Provenance: each value below was estimated by a machine-learned model emulating the named method, and none was calculated or measured. Some random noise has been added.

The surrogate DFT (r2SCAN) prediction for the dopant segregation energy (best interface site relative to the semiconductor interior, negative if the interface is preferred) of interstitial Mo located at the Si(100)/Rh<sub>2</sub>Ge boundary (remark: an idealized interface) is about -1.9 eV.
For an extra Ta atom between lattice sites at the junction of GdSi<sub>2</sub> (ThSi2 type) and Ge(111) (remark: an idealized interface), surrogate DFT (r2SCAN) gives the bulk-to-interface transfer energy (dopant energy at the best interface site minus that in the semiconductor) as -4.2 eV.
[surrogate DFT (r2SCAN)] The solute segregation energy (energy with the dopant at its preferred interface site less that with it in the semiconductor) for an interface between CaSi and Si(110) containing interstitial Hf (remark: an idealized interface) is -0.6 eV.
According to surrogate DFT (r2SCAN), the best-site segregation energy for a substitutional Mg atom at the junction of Os and Si(111) (remark: an idealized interface) equals about -3.11 eV.
Method: surrogate DFT (r2SCAN); property: bulk-to-interface segregation energy; structure: the Sn (white tin)/Si(111) heterointerface hosting an interstitial Al atom (remark: an idealized interface); value: -2.3 eV.
This section concerns substitutional Zn sitting between the Hf<sub>5</sub>Si<sub>3</sub> (Mn5Si3 type) film and the Si(111) surface (remark: an idealized interface), whose dopant segregation energy (positive if the dopant prefers the semiconductor interior to every interface site) in surrogate DFT (r2SCAN) is -1.6 eV.
The surrogate DFT (r2SCAN) interfacial dopant segregation energy for B occupying one Si site at the Si(100) face beneath a layer of amorphous In<sub>0.8</sub>Nb<sub>0.2</sub>O<sub>1.7</sub> (remark: an idealized interface; a learned potential made the glass) is -0.67 eV.
We consider one Cr atom in an interstitial position sitting between the Cr<sub>3</sub>Ge film and the SiGe(100) surface (remark: an idealized interface), for which the surrogate DFT (r2SCAN) bulk-to-interface transfer energy (dopant energy at the best interface site minus that in the semiconductor) is -3.3 eV.
System: an interface between MgPd and Si(111) containing interstitial C (remark: an idealized interface); functional: surrogate DFT (r2SCAN); best-site segregation energy: -1.5 eV.
Modelling one Mg atom in place of a host Si atom at the boundary between SiGe(110) and a film of PtSi (MnP type) (remark: an idealized interface) with surrogate DFT (r2SCAN), one finds that the segregation energy (best interface site versus semiconductor bulk, negative values favour pile-up) is about -2.60 eV.
The surrogate DFT (r2SCAN) prediction for the energy of segregation (dopant at the optimal interface site minus dopant in the semiconductor) of an interstitial Sc atom at the buried interface of Cd (hcp)-covered Si(111) (remark: an idealized interface) is about -2.02 eV.
For substitutional Al at an interface site in the Nb<sub>3</sub>Ge (A15)/SiGe(110) stack (remark: an idealized interface), surrogate DFT (r2SCAN) gives the segregation energy (energy change on moving the dopant from inside the semiconductor to its most stable interface site) as -0.8 eV.
Method: surrogate DFT (r2SCAN); property: best-site segregation energy (interface minus semiconductor interior); structure: the Cr interstitial at the interface of BaSi<sub>6</sub> on Si(100) (remark: an idealized interface); value: -0.8 eV.
Turning to an extra Al atom between lattice sites in the interfacial region of Gd/SiGe(100) (remark: an idealized interface), the surrogate DFT (r2SCAN) dopant segregation energy amounts to -2.5 eV.
In this work, the best-site segregation energy (interface minus semiconductor interior) for Cu on Si(111) with interstitial Li at the interface (remark: an idealized interface) at the surrogate DFT (r2SCAN) level is -0.1 eV.
Here the interface segregation energy (referenced to the dopant inside the semiconductor, negative if the best interface site attracts it) for C on a host lattice site in the interfacial region of Ca (fcc)/Ge(100) (remark: an idealized interface) is given by surrogate DFT (r2SCAN) as about -1.1 eV.
For an extra Ru atom between lattice sites placed at the amorphous TiZrO<sub>4</sub>-on-Ge(100) interface (remark: an idealized interface; a learned potential made the glass), we find the surrogate DFT (r2SCAN) interface segregation energy to be about -1.3 eV.
The surrogate DFT (r2SCAN) result for the best-site segregation energy of a substitutional Mg atom in the interfacial region of ScSi (CrB type)/Ge(100) (remark: an idealized interface) is -2.0 eV.
